A fitted model's guesses for real and hypothetical materials (not first-principles results):

ZnFeTi₆ (space group I4/mmm, #139) was studied in ML-DFT (r2SCAN) (remark: without LO-TO splitting), where its highest zone-center phonon frequency equals 295 cm⁻¹.
K2Na4BaSr2O6 (space group P-3m1) was studied in ML-DFT (r2SCAN) (remark: without LO-TO splitting), where its highest zone-center phonon frequency equals 431 cm⁻¹.
Ba3Ca3C4P2 (space group P-62m) was studied in ML-r2SCAN+rVV10 (remark: without LO-TO splitting), where its highest zone-center phonon frequency equals 1485 cm⁻¹.
CuMgO₂ (space group Cmmm, #65) was studied in ML-DFT (r2SCAN) (remark: without LO-TO splitting), where its highest zone-center phonon frequency equals 588 cm⁻¹.
Within ML-DFT (r2SCAN), ordered Ba₀.₅Sr₀.₅MgSnF₆ (space group F4̄3m, #216) (remark: without LO-TO splitting) is found to have a highest zone-center phonon frequency of 500 cm⁻¹.
Within ML-DFT (r2SCAN), Au₅Na₃S₄ (space group Ccc2, #37) (remark: without LO-TO splitting) is found to have a highest zone-center phonon frequency of 354 cm⁻¹.
NiBaO₂ (space group P4/m, #83) was studied in ML-hybrid DFT (HSE06) (remark: without LO-TO splitting), where its highest zone-center phonon frequency equals 625 cm⁻¹.
ordered V₆Sn₀.₅Ge₀.₅Mo₅ (space group P6̄, #174) was studied in ML-DFT (r2SCAN) (remark: without LO-TO splitting), where its highest zone-center phonon frequency equals 334 cm⁻¹.